orthorhombic TiGaAl₄ [#36]; ML-DFT-r2SCAN; ratio of absorption cross-section to particle volume for a small sphere suspended in water at wavelengths of 700 to 1350 nm: 2.94 μm²/μm³
hexagonal Ho₅Tl₃ [#193]; ML-DFT-r2SCAN; ratio of absorption cross-section to particle volume for a small sphere suspended in water at wavelengths of 700 to 1350 nm: 5.83 μm²/μm³
rhombohedral Hf₂CoZn₁₆ [#160]; ML-DFT-r2SCAN; ratio of absorption cross-section to particle volume for a small sphere suspended in water at wavelengths of 700 to 1350 nm: 4.63 μm²/μm³
orthorhombic Pd₅CuZn₂ [#55]; ML-DFT-r2SCAN; ratio of absorption cross-section to particle volume for a small sphere suspended in water at wavelengths of 700 to 1350 nm: 4.63 μm²/μm³